Values estimated by a neural network (not calculations).

We ran ML-r²SCAN with HSE06 band edges on As on Ge's site in Zn2GeSiP4 [I-4] (in the growth that favours it most) (remark: further charges may be stable) and found that its formation energy with Fermi level in mid gap is 1.04 eV.